Rough figures, taken from calculations and perturbed at random

approximate hybrid DFT (HSE06) run on zinc-blende GaAs, complex of a Ga-on-As antisite and a B-on-Ga substitution (remark: B_Ga–Ga_As can rearrange into a lower defect) finished: binding energy (positive if they attract) (between neutral defects) = 0.52 eV
approximate hybrid DFT (HSE06) run on 4H-SiC, complex of a Si-on-C antisite and an As-on-Si substitution (remark: As_Si–Si_C(+1) can rearrange into a lower defect; As_Si–Si_C can rearrange into a lower defect) finished: binding energy (positive if they attract) (between neutral defects) = 0.81 eV
approximate hybrid DFT (HSE06) run on ordered ferroelectric HfZrO4, Ge_i migration, q=0 finished: migration barrier (along [0 0 1]) = 1.58 eV
approximate hybrid DFT (HSE06) run on baddeleyite-type HfO2, complex of an O interstitial and a Si-on-Hf substitution (remark: some electrons of Si_Hf–O_i(-4) may be the host's own; Si_Hf–O_i(-4) may not be converged; some electrons of Si_Hf(-2) may be the host's own) finished: binding energy (positive if they attract) (Fermi level at the conduction band's bottom) = -0.06 eV
approximate hybrid DFT (HSE06) run on diamond cubic Si (space group Fd-3m), complex of Fe in an interstitial position and a substitutional Sn impurity finished: binding energy (positive if they attract) (Sn_Si(0) + Fe_i(0) → Sn_Si–Fe_i(0)) = 0.41 eV
approximate hybrid DFT (HSE06) run on beta-Ga2O3, complex of a Zr-on-Ga substitution and a Ti-on-Ga substitution finished: binding energy (positive if they attract) (Ti_Ga(0) + Zr_Ga(+1) → Ti_Ga–Zr_Ga(+1)) = 0.62 eV
approximate hybrid DFT (HSE06) run on zincite (ZnO), complex of H in an interstitial position and a S-on-O substitution finished: binding energy (positive if they attract) (between neutral defects) = 0.38 eV
approximate DFT (r2SCAN) run on zinc-blende BAs, migration of the Te_As–V_As pair, q=-2 (remark: In r2SCAN the search met a form with two or more host atoms on other elements' sites, 8.0 eV under the path's top; The r2SCAN search in 64 sites also met a path whose top is at only about 7.8 eV; The program warned of excitonic_instability at the lowest form or on the highest hop, so an electronic state may not be the lowest) finished: migration barrier (in all three dimensions) = 9.23 eV
approximate hybrid DFT (HSE06) run on alpha-GaN, complex of a Ca-on-Ga substitution and a Be-on-Ga substitution (remark: the host may rearrange around Be_Ga–Ca_Ga(+1)) finished: transition level above valence band (+1/0) = -0.14 eV
approximate hybrid DFT (HSE06) run on monoclinic ZrO2, complex of a Si-on-Zr substitution and a Nb-on-Zr substitution (remark: some electrons of Nb_Zr–Si_Zr(-2) may be the host's own) finished: transition level above valence band (-2/-3) = 5.8 eV
approximate hybrid DFT (HSE06) run on hexagonal BN, complex of a N vacancy and a C-on-N substitution (remark: C_N–v_N(0) has rearranged away from the named sites) finished: binding energy (positive if they attract) (C_N(-1) + v_N(+1) → C_N–v_N(0)) = 2.5 eV
approximate hybrid DFT (HSE06) run on wurtzite AlN (space group P63mc), Hf on Al's site next to Li on Al's site (remark: at or just beyond a band edge in HSE06) finished: transition level below conduction band (-1/-2) = -0.81 eV
approximate hybrid DFT (HSE06) run on A-type La2O3, complex of a Zr-on-La substitution and a Ge-on-La substitution (remark: Ge_La–Zr_La(0) has rearranged away from the named sites; the host may rearrange around Ge_La–Zr_La(0)) finished: transition level above valence band (+2/0) = 3.71 eV
approximate hybrid DFT (HSE06) run on diamond-cubic Ge (space group Fd-3m), C on Ge's site next to interstitial Li finished: binding energy (positive if they attract) (Fermi level at the valence band's top) = 0.09 eV
approximate hybrid DFT (HSE06) run on bixbyite In2O3 (space group Ia-3), complex of a Ge-on-In substitution and a C-on-O substitution (remark: at or just beyond a band edge in HSE06) finished: transition level above valence band (+3/0) = 2.34 eV
approximate DFT (r2SCAN) run on TiSi2 (space group Fddd), In migration by the vacancy mechanism, C54, on Ti's site, paired with a vacancy of Ti finished: migration barrier (along [1 0 1]) = 4.07 eV
approximate hybrid DFT (HSE06) run on tetragonal rutile SnO2, complex of H in an interstitial position and a Ga-on-Sn substitution finished: binding energy (positive if they attract) (Ga_Sn(-1) + H_i(+1) → Ga_Sn–H_i(0)) = 0.91 eV
approximate hybrid DFT (HSE06) run on alpha-Al2O3, complex of an Al vacancy and a F-on-O substitution (remark: v_Al can rearrange into a lower defect) finished: binding energy (positive if they attract) (F_O(+1) + v_Al(-2) → F_O–v_Al(-1)) = 1.69 eV
approximate hybrid DFT (HSE06) run on cubic Y2O3, complex of a Zr-on-Y substitution and a F-on-O substitution finished: transition level above valence band (-1/-2) = 4.97 eV
approximate hybrid DFT (HSE06) run on beta-Si3N4, complex of a Hf-on-Si substitution and a C-on-Si substitution (remark: some electrons of C_Si–Hf_Si(-4) may be the host's own; C_Si–Hf_Si(-4) may not be converged; C_Si(-4) can rearrange into a lower defect; some electrons of C_Si(-4) may be the host's own; C_Si(-4) may not be converged; some electrons of Hf_Si(-2) may be the host's own) finished: binding energy (positive if they attract) (Fermi level at the conduction band's bottom) = 0.66 eV
approximate hybrid DFT (HSE06) run on low quartz (SiO2), complex of a Ga-on-Si substitution and an As-on-Si substitution finished: transition level below conduction band (0/-2) = 2.33 eV
approximate hybrid DFT (HSE06) run on InGaZnO4 (space group P2/m), complex of a W-on-In substitution and a Hf-on-In substitution, ordered alloy phase finished: transition level above valence band (+3/+2) = 1.87 eV
approximate hybrid DFT (HSE06) run on bixbyite Sc2O3, complex of a F-on-O substitution and a F-on-O substitution finished: binding energy (positive if they attract) (between neutral defects) = 0.32 eV
approximate hybrid DFT (HSE06) run on hexagonal GeO2, complex of H in an interstitial position and H in an interstitial position finished: transition level above valence band (+2/0) = 3.88 eV
approximate hybrid DFT (HSE06) run on wurtzite BeO, migration of the C_O–V_O pair, q=0 finished: migration barrier (within the (0 0 1) plane) = 2.5 eV
approximate hybrid DFT (HSE06) run on B1 MgO, complex of a Ti-on-Mg substitution and an Al-on-Mg substitution finished: binding energy (positive if they attract) (Al_Mg(+1) + Ti_Mg(0) → Al_Mg–Ti_Mg(+1)) = 0.05 eV